Estimates for ideal, clean interfaces

According to ML-predicted r2SCAN+rVV10, OsAl2(110) covered by WB2(0001) (remark: this method failed a lab check: work of separation) has a W_sep of 5 J/m2. At the ML-predicted r2SCAN+rVV10 level, LaRh(010) covered by Pd7Se4(010) shows a W_sep of 2.6 J/m2. At the ML-predicted r2SCAN+rVV10 level, rhombohedral CuAlO2(11-20) covered by Yb(111) (remark: this method failed a lab check: work of separation) shows a W_sep of 1.5 J/m2. According to ML-predicted r2SCAN+rVV10, Ga4GeO8(20-1) covered by MoSe2(0001) has a W_sep of 0.3 J/m2. At the ML-predicted r2SCAN+rVV10 level, Ag(111) covered by PdGa(100) shows a W_sep of 2 J/m2. According to ML-predicted r2SCAN+rVV10, Pnma SrHfO3(010) on F-43m TiCoSb(100) has a W_sep of 1.6 J/m2. According to ML-predicted r2SCAN+rVV10, Cu2SiSe3(010) covered by Cu6Sn5(110) (remark: this method failed a lab check: work of separation) has a W_sep of 0.9 J/m2. At the ML-predicted r2SCAN+rVV10 level, As2Se3(010) covered by PdCoO2(0001) (remark: this method failed a lab check: work of separation) shows a W_sep of 2.4 J/m2. According to ML-predicted r2SCAN+rVV10, BaWO4(001) covered by NdHg(100) (remark: this method failed a lab check: work of separation) has a W_sep of 1.2 J/m2. According to ML-predicted r2SCAN+rVV10, Ta5B6(010) covered by Ti3AlN(110) has a W_sep of 5.2 J/m2. According to ML-predicted r2SCAN+rVV10, PbTe(100) covered by Y2Ge2O7(001) has a W_sep of 0.7 J/m2. According to ML-predicted r2SCAN+rVV10, ErMg(100) covered by ZrNi3(10-11) has a W_sep of 3.8 J/m2.